Task: estimate the ML-r²SCAN result for tetragonal Au₆Ni₂Fe [No. 111].
Answer: mean sound velocity vm 1.61 km s⁻¹